## TiCoPtAl (F-43m)
ML-DFT (r2SCAN) results
estimated band gap: 0.00 eV

## orthorhombic Zr2CoN (#63)
ML-OFR2 results
E_f: -1.10 eV atom⁻¹

## tetragonal HoSBr (#129)
ML-GW (G0W0@r2SCAN) results
remark: 4f levels left out
estimated band gap: 3.98 eV

## Sc3AlTi (Pm-3m), (111) surface
ML-DFT (r2SCAN) results
surface formation energy: 1.48 J/m2

## amorphous B66Hf32Al2 oxide
ML-r2SCAN+rVV10 results
remark: a learned potential made the glass
modulus of elasticity: 72 GPa

## Cu3Au(111) on ScB2(10−11) (aluminium diboride structure)
ML-r2SCAN+rVV10 results
remark: this method failed a lab check
interfacial cleavage energy: 2.89 J/m2

## tetragonal Fe3Ni4In (#123)
ML-DFT (r2SCAN) results
plasma frequency: 5.98 eV

## cubic V2Rh6B (#225)
ML-DFT (r2SCAN) results
plasma frequency: 3.96 eV

## interface between a-Nb0.8Y0.2O1.9 and GaN
ML-r2SCAN with hybrid band edges results
remark: a learned potential made the glass; this method failed a lab check
band offset CBM(Nb0.8Y0.2O1.9) − CBM(GaN): 0.84 eV

## monoclinic Ca9Ta2(N3)N9 (#6)
ML-DFT (r2SCAN) results
electron effective mass: 1.96 m0

## TmNi4As2 (P42/mnm)
ML-DFT (r2SCAN) results
elastic shear modulus: 69 GPa

## two-layer Sc3Se2 slab
ML-r2SCAN+rVV10 results
remark: this method failed a lab check
reversible work of separation per unit interface area: 0.392 J/m2